Machine-learning estimates, not calculations

rhombohedral RbTbS2(10-14) on PbFCl-type BaHCl(101); surrogate r²SCAN+rVV10; interface separation energy 0.6 J/m²
Fm-3m Ir(111) on Pnma BaCl2(100); surrogate r²SCAN+rVV10 (remark: this method failed a lab check: work of separation); interface separation energy 0.7 J/m²
rhombohedral PdCoO2(0001) on cubic AuZn(111); surrogate r²SCAN+rVV10; interface separation energy 3.8 J/m²
orthorhombic Pd3B(010) on bcc V(110); surrogate r²SCAN+rVV10; interface separation energy 4.4 J/m²
PbFCl-type NdOCl(001) on tetragonal ZnSnP2(100); surrogate r²SCAN+rVV10; interface separation energy 0.4 J/m²
Ti(0001) on top of Li2SiO3(100); surrogate r²SCAN+rVV10 (remark: this method failed a lab check: a work of adhesion's change between two substrates); work of interfacial separation per unit area 1 J/m²
L12 Ni3Si(111) on bcc Li(100); surrogate r²SCAN+rVV10; interface separation energy 2 J/m²
orthorhombic Ru5Si3(010) on tetragonal SrWO4(001); surrogate r²SCAN+rVV10 (remark: this method failed a lab check: work of separation); interface separation energy 0.9 J/m²
Cmcm CsCuO(110) on R-3 ZnTiO3(0001); surrogate r²SCAN+rVV10; interface separation energy 0.5 J/m²
tetragonal HfH2(101) on tetragonal SrNb4O6(001); surrogate r²SCAN+rVV10; interface separation energy 1.5 J/m²
tetragonal PdHg(101) on trigonal SnS2(0001); surrogate r²SCAN+rVV10 (remark: this method failed a lab check: work of separation); interface separation energy 0.7 J/m²
monoclinic Nb6C5(021) on orthorhombic MoO3(100); surrogate r²SCAN+rVV10 (remark: this method failed a lab check: work of separation); interface separation energy 1.9 J/m²
rock-salt InTe(111) on M'-GdTaO4(010); surrogate r²SCAN+rVV10 (remark: this method failed a lab check: work of separation); interface separation energy 0.4 J/m²
R-3m Y2C(0001) on R-3m KYS2(10-11); surrogate r²SCAN+rVV10 (remark: this method failed a lab check: work of separation); interface separation energy 0.9 J/m²
F-43m NbFeSb(100) on Pm-3m BaZrO3(100); surrogate r²SCAN+rVV10; interface separation energy 1.5 J/m²
L10 MnPt(110) on emplectite BiCuS2(100); surrogate r²SCAN+rVV10 (remark: this method failed a lab check: work of separation); interface separation energy 1.9 J/m²
sulvanite-type Cu3TaTe4(100) on tetragonal PbClF(001); surrogate r²SCAN+rVV10; interface separation energy 0.5 J/m²
Fm-3m NdSe(100) on Cmcm KCuO2(010); surrogate r²SCAN+rVV10 (remark: this method failed a lab check: work of separation); interface separation energy 1.7 J/m²
cubic VH2(110) on cubic Nb3Sn(100); surrogate r²SCAN+rVV10; interface separation energy 3.3 J/m²
AlB2-type ThNi2(10-10) on tetragonal BiOCl(001); surrogate r²SCAN+rVV10 (remark: this method failed a lab check: work of separation); interface separation energy 1 J/m²
Im-3 IrAs3(110) on Pc Ag2ZnSiO4(010); surrogate r²SCAN+rVV10; interface separation energy 1.3 J/m²
chalcopyrite CuBS2(101) on orthorhombic ZnSiN2(010); surrogate r²SCAN+rVV10; interface separation energy 1.2 J/m²
cubic ZrRh3(110) on cubic Ge(100); surrogate r²SCAN+rVV10 (remark: this method failed a lab check: work of separation); interface separation energy 3.6 J/m²
R-3m Bi4Se3(0001) on P63/mmc CuS(0001); surrogate r²SCAN+rVV10; interface separation energy 0.7 J/m²